Estimates from a network trained on simulations for materials that may not exist:

Calculations on the (102) surface plane of platinum yttrium selenide (Pt5YSe3) in Pc with ML-DFT-r2SCAN yield a surface energy γ of 0.85 J/m².

Calculations on BaBr2·2H2O in C2/c with ML-DFT-r2SCAN yield a total (electronic + ionic) dielectric constant of 8.5.